La2CuZrO6 in P21/m
functional: ML-hybrid DFT (HSE06)
predicted E_g (direct): 3.2 eV

YMg₄ in I4/mmm, No. 139
functional: ML-DFT (r2SCAN)
interband part of Im ε(ω) at a photon energy of 1.25 eV: 33

Ca₃PtGa₃Ge₂ in P6̄2m, No. 189
functional: ML-DFT (r2SCAN)
daylight transmittance of a 10 nm film: 19 %

LaTiSiGeN₃ in R3m, No. 160
functional: ML-DFT (r2SCAN)
R at λ = 633 nm: 42 %

SrZnFe2Co5Sn3 in P63/mmc
functional: ML-DFT (r2SCAN)
λ_dip (reflectance): 491 nm

Y6Ni2N in P21/c
functional: ML-DFT (r2SCAN)
N(E_F): 0.9 per eV per atom

K₄Rb₂Re₉S₁₈ in C2/c, No. 15
functional: ML-DFT (r2SCAN)
phonon free energy F_ph(298 K): -9 meV per atom

Sr5TbGa6Ag2 in R3m
functional: ML-DFT (r2SCAN)
C11: 76 GPa

dibromodichlorosilane in P2₁/c, No. 14
functional: ML-r2SCAN shifted to the HSE06 gap with spin–orbit coupling
birefringence at 589 nm: 0.03

BaSn₂O₃ in Cmcm, No. 63
functional: ML-DFT (r2SCAN)
isochoric specific heat capacity (298 K): 0.30 kJ/(kg K)

La3ThSc3Sb8 in P4/mmm
functional: ML-r2SCAN+rVV10
theoretical density: 6.7 g/cm³

NaDyS₂ in R3̄m, No. 166, at 300 kelvin
functional: ML-DFT (r2SCAN)
median v_g (heat carriers): 2.3 km/s